Machine-learning estimates (not simulated directly):

Formula, Space group, Case, Functional, Remark, Result
tetragonal Ga5AgTi4, I41/acd, -, ML-r2SCAN meta-GGA, -, elastic shear modulus 64 GPa
hexagonal AlCu2Sm, P63/mmc, -, ML-r2SCAN meta-GGA, -, B0 88 GPa
single-layer MoSi2N4 on a ZrTe2 electrode, -, -, ML-r²SCAN+rVV10, -, unrelaxed work of separation W_sep 0.28 J m⁻²
Fd-3m YNi2(100) on P4mm PbTiO3(210), -, -, ML-r²SCAN+rVV10, this method failed a lab check, work per unit area to separate the interface into two free surfaces 2.83 J m⁻²
CaPbMg14Te16, P-4m2, -, ML-r2SCAN meta-GGA, -, high-frequency dielectric constant ε∞ (r2SCAN) 5.33
(0 0 1)-oriented tetragonal Mo2Hf3Te3 surface, I4/mmm, -, an ML model of the study of adsorption in HSE06+D4 (starting from r²SCAN's structures), -, "O* adsorption energy ΔE_ads (hybrid DFT, HSE06+D4) 1.59 eV"
(1 0 1)-oriented tetragonal Zr5SiSb2 surface, I4/mcm, -, ML-r²SCAN+rVV10, -, workfunction 3.72 eV
"AgNbO3/CaTiO3 heterojunction, coherently strained to (001)-oriented GdScO3", -, -, an ML model of a dielectric-dependent hybrid + spin-orbit coupling, this method failed a lab check, valence band offset ΔEv (positive if lower in the second layer) 0.73 eV
monolayer SnS on Zn(0001), -, -, ML-r²SCAN+rVV10, -, unrelaxed work of separation W_sep 0.54 J m⁻²
"crystalline Ta3Zr/a-HfO2 interface, interfacial oxygen 7 nm⁻²", -, -, ML-r2SCAN meta-GGA, a learned potential made the glass; this method failed a lab check, metal gate effective work function 3.67 eV
tetragonal MoFe3O6, P4122, -, ML-HSE06 hybrid DFT, -, ε∞ 5.93
ZrSe3, P21/m, (10-3) surface, ML-r²SCAN+D4, -, specific surface energy 0.28 J m⁻²
orthorhombic Pd2Ca7Se2, Imm2, -, ML-r2SCAN meta-GGA, -, elastic shear modulus 19.0 GPa
Al(111)/Al-terminated 211 MAX-structured V2AlC(0001), -, -, ML-r²SCAN+rVV10, this method failed a lab check, reversible work per unit area to separate the interface into two free surfaces 2.24 J m⁻²
"β-(AlxIn1−x)2O3 (x = 0.75)/β-(AlxGa1−x)2O3 (x = 0.75) heterojunction, coherently strained to (−201)-oriented β-In0.25Ga1.75O3", -, -, an ML model of a dielectric-dependent hybrid + spin-orbit coupling, this method failed a lab check, conduction band offset ΔEc (positive if lower in the first layer) 0.10 eV
In0.75Al0.25As/In0.4375Al0.5625As0.125Sb0.875 on InP(001), -, -, ML-HSE06 + spin-orbit coupling, this method failed a lab check, valence band offset ΔEv (positive if lower in the second layer) -0.76 eV